Na2GeTe3 in Imm2, No. 44, neutral V_Ge center, Ge-rich conditions / ML-DFT (r2SCAN) / formation energy 1.1 eV
Ni3ZnC (nickel zinc carbide) in Pm-3m, No. 221, neutral V_Zn center, Zn-rich conditions / ML-DFT (r2SCAN) / formation energy 1.6 eV